Neural-network predictions:

a-InGaZnAlOx (In:Ga:Zn:Al = 72:13:8:7) was studied in ML-r2SCAN meta-GGA (remark: a learned potential made the glass), where its DC dielectric constant equals 15.